These calculated values have been blurred a little, so none is exact

Compound  Space group  Case  Theory  Remark  Result
3C-SiC  -  vacancy–C defect pair (V_Si–C_Si)  approximate HSE06  C_Si–v_Si(+1) can rearrange into a lower defect; C_Si–v_Si can rearrange into a lower defect  transition level below conduction band (+1/0) 1.78 eV
baddeleyite-type HfO2  -  F–Ti defect pair (F_i–Ti_Hf)  approximate HSE06  Ti_Hf–F_i can rearrange into a lower defect  transition level above valence band (-1/-2) 3.48 eV
beta-Si3N4  P6_3/m, No. 176  Mg–Ge defect pair (Mg_Si–Ge_Si)  approximate HSE06  the host may rearrange around Ge_Si–Mg_Si(+1)  transition level above valence band (+1/0) 0.04 eV
CaF2  Fm-3m  O on F's site next to a vacancy of F  approximate HSE06  -  transition level above valence band (0/-1) 7.92 eV
quartz (SiO2)  P3_221, No. 154  H–Mg defect pair (H_i–Mg_Si)  approximate HSE06  -  transition level below conduction band (0/-1) 5.32 eV
theta-Al2O3  C2/m, No. 12  Si–Hf defect pair (Si_Al–Hf_Al)  approximate HSE06  -  binding energy (positive if they attract) (Hf_Al(-1) + Si_Al(0) → Hf_Al–Si_Al(-1)) 1.49 eV
ordered Hf0.5Zr0.5O2  Pc, No. 7  Y–Ta defect pair (Y_Hf–Ta_Hf), an ordered alloy  approximate HSE06  some electrons of Ta_Hf–Y_Hf(-4) may be the host's own; some electrons of Ta_Hf–Y_Hf(-5) may be the host's own; Ta_Hf–Y_Hf(-5) may not be converged  transition level above valence band (-4/-5) 5.54 eV
AlN  -  H–vacancy defect pair (H_i–V_Al)  approximate HSE06  v_Al can rearrange into a lower defect  binding energy (positive if they attract) (between neutral defects) 5.84 eV
InGaAs2  P-4m2  Ru migration by the interstitial mechanism, ordered zinc-blende, charge +2  approximate r²SCAN  At the highest saddle the closed shell isn't the lowest electronic state; If the spin changes on the way, to 2 unpaired electrons, the barrier in r2SCAN could be as low as 0.74 eV; If the spin changes on the way, to 2 unpaired electrons, the barrier in HSE06 could be as low as 0.81 eV  migration barrier (within the (0 0 1) plane) 0.97 eV
bulk 2H-WSe2  P6_3/mmc, No. 194  interstitial P diffusion, charge state 0, unpaired electrons: 1  approximate HSE06  -  migration barrier (within the (0 0 1) plane) 1.61 eV
MgO  -  interstitial Pd diffusion, charge state 0  approximate HSE06  -  migration barrier (in all three dimensions) 0.11 eV
monoclinic ZrO2  -  Sr–Ca defect pair (Sr_Zr–Ca_Zr)  approximate HSE06  -  binding energy (positive if they attract) (Ca_Zr(-2) + Sr_Zr(-2) → Ca_Zr–Sr_Zr(-4)) -0.34 eV
quartz-type GeO2  -  N–Al defect pair (N_O–Al_Ge)  approximate HSE06  -  transition level above valence band (-1/-2) 4.02 eV
GaN  -  Zn–Sn defect pair (Zn_Ga–Sn_Ga)  approximate HSE06  -  binding energy (positive if they attract) (Fermi level at mid-gap) 0.33 eV
GaP  -  vacancy–S defect pair (V_Ga–S_P)  approximate HSE06  v_Ga can rearrange into a lower defect  binding energy (positive if they attract) (between neutral defects) 3.06 eV
sphalerite (ZnS)  -  vacancy–Ag defect pair (V_Zn–Ag_Zn)  approximate HSE06  Ag_Zn–v_Zn can rearrange into a lower defect  binding energy (positive if they attract) (Ag_Zn(-1) + v_Zn(-1) → Ag_Zn–v_Zn(-2)) 0.06 eV
Ge  Fd-3m  Al migration by the interstitial mechanism, diamond-cubic, charge +1  approximate r²SCAN  -  migration barrier (in all three dimensions) 0.97 eV
ZnTe  -  interstitial P diffusion, charge state +1  approximate r²SCAN  -  migration barrier (in all three dimensions) 0.57 eV
bixbyite In2O3  -  Ga–Ga defect pair (Ga_In–Ga_In)  approximate HSE06  -  binding energy (positive if they attract) (Fermi level at the conduction band's bottom) -0.21 eV
hexagonal La2O3  P-3m1, No. 164  interstitial H diffusion, charge state +1  approximate HSE06  -  migration barrier (within the (0 0 1) plane) 0.63 eV
InGaZnO4  P2/m, No. 10  Li–Li defect pair (Li_Zn–Li_Zn), an ordered alloy  approximate HSE06  -  binding energy (positive if they attract) (Li_Zn(-1) + Li_Zn(-1) → Li_Zn–Li_Zn(-2)) -0.64 eV
ZrN  Fm-3m  Cu migration by the vacancy mechanism, rock-salt, on Zr's site, paired with a vacancy of Zr  approximate r²SCAN  -  migration barrier (in all three dimensions) 2.8 eV
2H-MoS2  P6_3/mmc, No. 194  vacancy–C defect pair (V_S–C_S)  approximate HSE06  -  transition level above valence band (0/-1) 1.34 eV
Si  -  interstitial F diffusion, charge state +1  approximate r²SCAN  At the lowest form or the saddle a carrier is only weakly bound, and spreads over much of the supercell  migration barrier (in all three dimensions) 1.45 eV
2H-WS2  -  vacancy–Ta defect pair (V_W–Ta_W)  approximate HSE06  -  binding energy (positive if they attract) (between neutral defects) -0.1 eV
anatase TiO2  I4_1/amd, No. 141  diffusion of the Ga_Ti-V_Ti complex, charge state -5  approximate r²SCAN  The guest and the vacancy have formal charges of one sign, so they may repel, and be kept together only by the definition  migration barrier (along [0 1 0]) 2.07 eV
BeO  P63mc  C migration by the vacancy mechanism, wurtzite, on O's site, paired with a vacancy of O, charge 0  approximate r²SCAN  -  migration barrier (within the (0 0 1) plane) 3.09 eV
C  Fd-3m, No. 227  Sn–Mg defect pair (Sn_C–Mg_C)  approximate HSE06  -  binding energy (positive if they attract) (Mg_C(+1) + Sn_C(0) → Mg_C–Sn_C(+1)) 4.93 eV
hafnon (HfSiO4)  -  P–N defect pair (P_Si–N_O)  approximate HSE06  -  transition level above valence band (+2/+1) 0.4 eV
Pt  Fm-3m  Nb migration by the vacancy mechanism, fcc, on Pt's site, paired with a vacancy of Pt  approximate r²SCAN  The lowest form has the vacancy as far from the guest as the definition allows, so they may repel, and be kept together only by the definition  migration barrier (in all three dimensions) 2.28 eV
ZnSe  -  Li–Li defect pair (Li_Zn–Li_Zn)  approximate HSE06  -  binding energy (positive if they attract) (Li_Zn(-1) + Li_Zn(-1) + 2 h⁺ → Li_Zn–Li_Zn(0)) 1.16 eV
orthorhombic YF3  Pnma, No. 62  diffusion of the O_F-V_F complex, charge state 0  approximate HSE06  -  migration barrier (in all three dimensions) 0.89 eV